Estimated by a model fitted to DFT

| crystal | theory | remark | result |
|---|---|---|---|
| HoMg(110) [Pm-3m] covered by BaAg2(112) [Imma] | surrogate r2SCAN+rVV10 | - | interface separation energy 1.6 J/m² |
| Ti(0001) in contact with CeO2(111) | surrogate r2SCAN+rVV10 | this method failed a lab check: a work of adhesion's change between two substrates | work of interfacial separation per unit area 3.9 J/m² |
| BaO(100) [Fm-3m] covered by Mo3Si(100) [Pm-3n] | surrogate r2SCAN+rVV10 | this method failed a lab check: work of separation | interface separation energy 1.6 J/m² |
| P-3m1 Ta2C(10-10) on Fd-3m ZnCr2O4(111) | surrogate r2SCAN+rVV10 | this method failed a lab check: work of separation | interface separation energy 3.6 J/m² |
| ScS(100) [Fm-3m] covered by HfSi(210) [Pnma] | surrogate r2SCAN+rVV10 | - | interface separation energy 1.7 J/m² |
| Sc5Si3(10-10) [P63/mcm] covered by Ag(100) [Fm-3m] | surrogate r2SCAN+rVV10 | - | interface separation energy 2.4 J/m² |
| P63/mmc Nb4AlC3(0001) on Fm-3m Co2MnSi(111) | surrogate r2SCAN+rVV10 | - | interface separation energy 4.8 J/m² |
| RbN3(001) [I4/mcm] covered by BaTiO3(100) [P4mm] | surrogate r2SCAN+rVV10 | - | interface separation energy 0.7 J/m² |
| InTe(111) [Fm-3m] covered by TaO2(101) [P42/mnm] | surrogate r2SCAN+rVV10 | - | interface separation energy 0.9 J/m² |
| GeTe(100) [Fm-3m] covered by ZrW2(100) [Fd-3m] | surrogate r2SCAN+rVV10 | this method failed a lab check: work of separation | interface separation energy 3.3 J/m² |
| BaAgSb(0001) [P63/mmc] covered by NbIr(101) [P4/mmm] | surrogate r2SCAN+rVV10 | this method failed a lab check: work of separation | interface separation energy 0.8 J/m² |
| PdCoO2(01-12) [R-3m] covered by Zr(0001) [P63/mmc] | surrogate r2SCAN+rVV10 | - | interface separation energy 4.3 J/m² |
| ThRh3(110) [Pm-3m] covered by PtSn2(111) [Fm-3m] | surrogate r2SCAN+rVV10 | - | interface separation energy 3.2 J/m² |
| VFeSb(110) [F-43m] covered by Be(0001) [P63/mmc] | surrogate r2SCAN+rVV10 | this method failed a lab check: work of separation | interface separation energy 3 J/m² |
| KSmS2(0001) [R-3m] covered by Ar(100) [Fm-3m] | surrogate r2SCAN+rVV10 | - | interface separation energy 0.1 J/m² |
| Nb3Si2(100) [P4/mbm] covered by Mo5Ge3(100) [I4/mcm] | surrogate r2SCAN+rVV10 | - | interface separation energy 3.3 J/m² |
| Se(10-10) [P3121] covered by WSi2(001) [I4/mmm] | surrogate r2SCAN+rVV10 | this method failed a lab check: work of separation | interface separation energy 1.3 J/m² |
| CsPbBr3(010) [Pnma] covered by AlP(110) [F-43m] | surrogate r2SCAN+rVV10 | - | interface separation energy 0.7 J/m² |
| Pnma PdSi(101) on P4/mmm CuAu(110) | surrogate r2SCAN+rVV10 | - | interface separation energy 2.7 J/m² |
| CaMg2As2(0001) [P-3m1] covered by ZrS2(0001) [P-3m1] | surrogate r2SCAN+rVV10 | - | interface separation energy 0.5 J/m² |
| Y2Si2O7(110) [C2/m] covered by Mg(0001) [P63/mmc] | surrogate r2SCAN+rVV10 | this method failed a lab check: work of separation | interface separation energy 0.7 J/m² |
| CoAl(110) in contact with corundum-type In2O3(0001) | surrogate r2SCAN+rVV10 | this method failed a lab check: a work of adhesion's change between two substrates | work of interfacial separation per unit area 1.8 J/m² |
| SiO2(10-11) [P3221] covered by Th3Sb4(110) [I-43d] | surrogate r2SCAN+rVV10 | - | interface separation energy 2.3 J/m² |
| BaCO3(001) [Pnma] covered by BaAu2O4(100) [I41/a] | surrogate r2SCAN+rVV10 | - | interface separation energy 0.7 J/m² |